Estimated by a model fitted to DFT

crystal & system & theory & binding energy of the complex (positive if bound) for Fermi energy at mid-gap [eV] \\
\hline
baddeleyite-type hafnium oxide & $\mathrm{Hf_{i}}$-$\mathrm{Al_{Hf}}$ associate & ML-DFT-HSE06 & 2.4 \\